Calculated results with some random noise added

approximate HSE run on α-Al2O3 in R-3c, Cl on O's site next to Ge on Al's site finished: binding energy (neutral pair from neutral constituents, energy cost of separating the pair) = 4.14 eV
approximate HSE run on 4H-silicon carbide, nearest-neighbor F_C–v_C pair finished: (+3/+2) level relative to the valence band maximum = 1.01 eV